At the ML-r2SCAN+rVV10 level, Ba4Ga5Bi7 (P31m, No. 157) shows a reflectance (633 nm) of 46.2 %.
According to ML-DFT (r2SCAN), Ti4Ga3Ge5 (I-4m2, No. 119) has a reflectance (633 nm) of 53.6 %.
According to ML-DFT (r2SCAN), La4GaIrPt2 (C2/m, No. 12) has a reflectance (633 nm) of 52.6 %.
At the ML-DFT (r2SCAN) level, Ca2Mn4Nb2Al3GeB2 (P-4m2) shows a reflectance (633 nm) of 51.5 %.